Estimates for ideal, clean interfaces

Within surrogate r2SCAN+rVV10, NiSb2(101) on top of PtSb(10-11) is found to have a work of separation of 1.7 J/m². Within surrogate r2SCAN+rVV10, Rh(001) on an OsB2(210) substrate (remark: this method has passed no lab check, and failed one on pairs that react) is found to have a work of separation of 4.31 J/m². P6/mmm MgB2(10-11) on I41/amd Sn(110) was studied in surrogate r2SCAN+rVV10, where its work of separation equals 1.44 J/m². Within surrogate r2SCAN+rVV10, Pt(111) on Al-ended LiAlO2(101) (γ-LiAlO2 structure) (remark: this method failed a lab check: a work of adhesion's change between two substrates) is found to have a work of separation of 1.45 J/m². Ru2Si(001) on top of Cs2ZrCl6(100) was studied in surrogate r2SCAN+rVV10 (remark: this method failed a lab check: work of separation), where its work of separation equals 0.43 J/m². FeCo(110) on top of Cu(100) was studied in surrogate r2SCAN+rVV10, where its work of separation equals 3.51 J/m². Within surrogate r2SCAN+rVV10, NbAs2(001) on top of RuSi(110) (remark: this method failed a lab check: work of separation) is found to have a work of separation of 3.07 J/m². Within surrogate r2SCAN+rVV10, P6/mmm CoSn(20-21) on Fm-3m Ir(100) is found to have a work of separation of 4.22 J/m². W5Si3(110) on top of Cu3NbSe4(110) was studied in surrogate r2SCAN+rVV10 (remark: this method failed a lab check: work of separation), where its work of separation equals 1.9 J/m². Within surrogate r2SCAN+rVV10, C2/m TaAs2(10-1) on Fd-3m YNi2(111) is found to have a work of separation of 2.82 J/m². Within surrogate r2SCAN+rVV10, CuInSe2(101) on top of MgBr2(0001) is found to have a work of separation of 0.16 J/m². Ti6Ge5(011) on top of RbYS2(10-14) was studied in surrogate r2SCAN+rVV10 (remark: this method failed a lab check: work of separation), where its work of separation equals 1.06 J/m². Nb3B2(100) on top of NdTe(100) was studied in surrogate r2SCAN+rVV10, where its work of separation equals 2.27 J/m². Within surrogate r2SCAN+rVV10, Fm-3m PtIn2(110) on P41212 Ti5Si4(101) is found to have a work of separation of 2.5 J/m². Within surrogate r2SCAN+rVV10, TmAu(110) on top of TaIr3(111) is found to have a work of separation of 3.7 J/m². Within surrogate r2SCAN+rVV10, trigonal La2O3(01-11) on top of RbDyS2(0001) is found to have a work of separation of 0.26 J/m². Within surrogate r2SCAN+rVV10, Er(0001) on top of HoTe(100) is found to have a work of separation of 1.83 J/m². PtCoO2(0001) on top of hexagonal Si3N4(0001) was studied in surrogate r2SCAN+rVV10 (remark: this method failed a lab check: work of separation), where its work of separation equals 4.91 J/m². Within surrogate r2SCAN+rVV10, Ti5Al2C3(0001) on top of BiCuS2(001) (remark: this method failed a lab check: work of separation) is found to have a work of separation of 3.47 J/m². Zr2Se(110) on top of tetragonal ZrO2(100) was studied in surrogate r2SCAN+rVV10 (remark: this method failed a lab check: work of separation), where its work of separation equals 2.34 J/m². FeRh(111) on top of Ru(0001) was studied in surrogate r2SCAN+rVV10, where its work of separation equals 4.23 J/m². AuZn(100) on top of ZrPtGe(100) was studied in surrogate r2SCAN+rVV10, where its work of separation equals 3.47 J/m². Within surrogate r2SCAN+rVV10, F-43m InP(110) on P-3m1 CaMg2Bi2(0001) is found to have a work of separation of 0.87 J/m². Within surrogate r2SCAN+rVV10, SrSn(010) on top of SnO2(100) (remark: this method failed a lab check: work of separation) is found to have a work of separation of 1.43 J/m². Cmcm TiSi2(010) on Cmcm TaB(111) was studied in surrogate r2SCAN+rVV10, where its work of separation equals 4.51 J/m². cubic La2O3(110) on top of InGaP2(100) [zincblende (110)] was studied in surrogate r2SCAN+rVV10, where its work of separation equals 1.43 J/m². Within surrogate r2SCAN+rVV10, Rb2SnCl6(100) on top of BaNiF6(10-10) is found to have a work of separation of 0.45 J/m². TiC(100) on top of RuSb2(010) was studied in surrogate r2SCAN+rVV10 (remark: this method failed a lab check: work of separation), where its work of separation equals 1.32 J/m². Within surrogate r2SCAN+rVV10, Bi4Se3(0001) on top of AuSn(0001) is found to have a work of separation of 1.02 J/m². Within surrogate r2SCAN+rVV10, NbP(101) on top of ThNi2(10-11) is found to have a work of separation of 3.64 J/m². Cs(110) on top of GeAsSe(001) was studied in surrogate r2SCAN+rVV10 (remark: this method failed a lab check: work of separation), where its work of separation equals 0.68 J/m². Within surrogate r2SCAN+rVV10, MoN(10-10) on top of PdCu3(100) is found to have a work of separation of 3.06 J/m².